Surrogate-model predictions

compound & theory & remark & separation work [J/m²] \\
\hline
cubic Ca3PN(100) grown on cubic RuSi(100) & ML-r2SCAN+rVV10 & - & 2.04 \\
orthorhombic Ba3P4(110) grown on monoclinic Ga4GeO8(001) & ML-r2SCAN+rVV10 & - & 1.16 \\
P63/mmc LaSeF(0001) on I4/mmm Ba4As2O(110) & ML-r2SCAN+rVV10 & - & 1.23 \\
Fd-3m Ca2Nb2O7(110) on P21/m HfS3(001) & ML-r2SCAN+rVV10 & - & 0.27 \\
P6422 TaSi2(10-10) on C2/c Nb2O5(001) & ML-r2SCAN+rVV10 & this method failed a lab check: work of separation & 1.97 \\
cubic Au(110) grown on rhombohedral HgIn(10-14) & ML-r2SCAN+rVV10 & - & 2 \\
orthorhombic YGe(001) grown on cubic CaS(100) & ML-r2SCAN+rVV10 & this method failed a lab check: work of separation & 0.92 \\
hexagonal NbSi2(10-10) grown on monoclinic Sc2Si2O7(010) & ML-r2SCAN+rVV10 & this method failed a lab check: work of separation & 1.75 \\